Ba9In2Ni12Bi17 (P63/mmc) was studied in ML-DFT (r2SCAN), where its maximum spin moment within an atomic sphere equals 0.5 Bohr magnetons.
Within ML-DFT (r2SCAN), RuAuSn2 (P-3m1) is found to have a maximum spin moment within an atomic sphere of 0.4 Bohr magnetons.